## LiIn$_{4}$CuO$_{8}$ (Cmmm)
ML-GW (G₀W₀@r²SCAN) results
predicted band gap: 2.12 eV

## RbAuS$_{2}$ (P4/mbm)
ML-DFT-HSE06 results
predicted band gap: 2.09 eV

## AsF$_{3}$·3H$_{2}$O (R3m)
ML-DFT-HSE06 results
predicted band gap: 7.10 eV

## TmIn$_{3}$Al$_{8}$Sb$_{12}$ (P1)
ML-DD-RSH-CAM results
remark: 4f levels left out
predicted band gap: 1.41 eV

## Cu$_{2}$SrIn$_{2}$Se$_{5}$ (Cm)
ML-GW (G₀W₀@HSE06) results
predicted band gap: 0.84 eV

## Co$_{2}$ZnGe$_{2}$ (Cmmm)
ML-DFT-HSE06 results
predicted band gap: 0.00 eV

## Cu$_{3}$Ni$_{2}$Mo$_{2}$RhO$_{12}$ (P4mm)
ML-DFT-HSE06 results
predicted band gap: 1.00 eV

## NaCr$_{3}$S$_{5}$ (C2/m)
ML-DFT-HSE06 results
predicted band gap: 2.11 eV

## Mg$_{2}$Cd$_{3}$Te$_{4}$O (P$\bar{1}$)
ML-DD-r²SCANH with spin-orbit coupling results
predicted band gap: 1.98 eV

## GeSiB$_{5}$ (C2)
ML-DFT-HSE06 results
predicted band gap: 2.09 eV

## Zr4C3O2 (P42/m)
ML-DFT-HSE06 results
predicted band gap: 0.00 eV

## InSiTe$_{3}$ (C2/m)
ML-GW (G₀W₀@r²SCAN) results
predicted band gap: 1.27 eV